## rhombohedral Ca2PbCeO6 in No. 148
ML-HSE06 hybrid DFT results
remark: without LO-TO splitting
highest-frequency Γ mode without LO–TO splitting: 653 1/cm